Estimates, from a fitted model

ML-estimated formation enthalpy [eV atom⁻¹]:
ReBr₄ = -0.47
GaOs = -0.13
Ag3SbO4 = -0.80
Sr₂Dy₂PtBr₃N₃ = -1.65
BaLiN = -0.57
HSnBr = -0.36
La(BH₄)₃ = -0.25
Hf₅Si₃ = -0.85
NdEr₂Br₉ = -2.18
V₂.₈₅I₀.₁₅O₅ = -2.51
Ge₄Cr₂Te₇ (R-3m) = -0.23
Ba₅B₄ = -0.19
SiSnF6 = -2.97
SnH₂ (I4/mmm) = 0.20
SbMg₂ = -0.38
La₂As = -1.15
CaCu₂O₄ = -1.48
Al₂Co₃O₁₂Sn₃ = -2.13
Ti₁₀SiGe₃C₆ = -0.90
NdIr = -0.61
TeBiF = -1.13
SmNi₀.₀₆Co₀.₉₄O₂.₉₈₂ = -2.59
Gd₀.₈₅Sr₀.₁₅Pb₃ = -0.46
RbHgBr₃ (Pnma) = -1.19